Machine-learning estimates, not calculations

KCl(100) covered by Nb(110); estimated r²SCAN+rVV10 (remark: this method failed a lab check: work of separation); W_sep: 0.37 J/m^2
LaCuO₃(101̄4) covered by ZrW₂(100); estimated r²SCAN+rVV10; W_sep: 5.34 J/m^2
Mg₄Ta₂O₉(0001) covered by Cu(111); estimated r²SCAN+rVV10 (remark: this method failed a lab check: work of separation); W_sep: 0.78 J/m^2
Fm-3m Cu(100) on Fm-3m NaCl(100); estimated r²SCAN+rVV10 (remark: this method failed a lab check: work of separation); W_sep: 0.39 J/m^2
tetragonal HfO₂(001) covered by HfN(100); estimated r²SCAN+rVV10 (remark: this method failed a lab check: work of separation); W_sep: 2.04 J/m^2
VB₂(101̄1) covered by AlB2-type YSi₂(112̄0); estimated r²SCAN+rVV10; W_sep: 2.15 J/m^2
Cu₃Au(100) covered by β-W(100); estimated r²SCAN+rVV10; W_sep: 4.84 J/m^2
CoGa(111) covered by Co₂AlSi₂(0001); estimated r²SCAN+rVV10; W_sep: 5.34 J/m^2